These calculated values have been blurred a little, so none is exact

When a Te vacancy beside substitutional Cl on the Te sublattice in zinc-blende CdTe is calculated with approximate HSE06 (remark: the host may rearrange around Cl_Te–v_Te(+1)), the binding energy (positive if they attract) (between neutral defects) is 0.27 eV.